Approximate values from a learned model for real and hypothetical materials:

Task: estimate the ML-r2SCAN+rVV10 result for Se3 Si2 (001) (P-1) (from the bulk band edges).
Answer: IP 5.85 eV

Q: What does ML-r2SCAN+U give for Cs2 O8 P2 Sn1 (11-20) (P-3) (from the bulk band edges)?
A: The IP is 7.52 eV.

Task: estimate the ML-r2SCAN+rVV10 result for Cu3 Ge1 In3 Se8 (100) (P-4) (from the bulk band edges).
Answer: IP 5.28 eV

Task: estimate the ML-r²SCAN result for Ag3 K2 Li5 S5 (001) (P2_1/c) (from the bulk band edges).
Answer: IP 3.56 eV